orthorhombic Sr2LaScSn4 in Pmc21 was studied in ML-r2SCAN, where its estimated energy band gap equals 0.0 eV.
glassy GeAsSeS (atomic ratio Ge:As:Se:S = 24:37:13:26) was studied in ML-r²SCAN+D3 (remark: a learned potential made the glass), where its formation energy per atom (ΔEf) equals -0.1 eV atom⁻¹.